# Neural-network predictions for known or invented materials (not calculations)

ML-r²SCAN shifted to the HSE06 gap run on F6 La1 Rh1 [R-3, #148] finished: Abbe number = 50
ML-r²SCAN run on BaRu2PdC [P-4] finished: interband ε2 (0.75 eV) = 34
ML-HSE06+SOC run on Zn0.1875Cd0.0625Mg0.75Te/CdTe on a (001) CdTe substrate finished: predicted second layer's gap = 1.3 eV
ML-r²SCAN run on Al1 Ru2 Ta6 [C2/m, #12] finished: reflectance (650 nm) = 60 %
ML-HSE06 run on Co2 Cs1 F12 Hg1 U1 [C2/m, #12] finished: birefringence = 0.06
ML-r²SCAN run on Ti11Fe30Co4Ge13 [P4/mmm] finished: largest atomic moment = 2.2 μB
ML-r²SCAN+U+rVV10 shifted to the HSE06 gap run on F8 Mo1 Pb2 [P-1, #2] finished: onset of direct absorption at 10 per μm = 5.4 eV
ML-r²SCAN+rVV10 run on Fr2 Li1 Mn1 O4 [Cmc21, #36], at 300 K finished: frequency below which heat is carried (90%) = 140 cm-1
ML-r²SCAN run on Al5 Au2 Zn1 [Pbam, #55] finished: absorption of a small sphere in water (700 to 1350 nm) = 3.4 μm²/μm³
ML-HSE06 run on La2Mo6S9 [P-1] finished: predicted least direct gap = 1.6 eV
ML-r²SCAN with HSE06 band edges run on O4 Sr3 Zn1 [Cmmm, #65], Al_{Zn}, in the growth that favours it most (remark: further charges may be stable) finished: formation energy with Fermi level at valence band top (charge 0) = 1.8 eV
ML-HSE06 run on Ag1 Ga1 O4 Ti1 [I-4, #82], (100) surface plane, from the bulk band edges finished: electron affinity = 4.1 eV